- Ba₃YTl (Pmc2₁, No. 26), (110) facet: ML-r2SCAN+rVV10 surface energy γ 0.50 J/m^2
- Ca₂F₅ (Ibam, No. 72), (010) facet: ML-r2SCAN+rVV10 ionization potential (IP) 8.86 eV
- LiCrTiS₄ (P4₁22, No. 91): ML-HSE estimated energy gap 1.53 eV
- hexagonal titanium(101̄1) contact to monoclinic arsenic telluride (001): ML-r2SCAN+rVV10 with HSE06 band edges (remark: this method failed a lab check) n-type barrier height 0.09 eV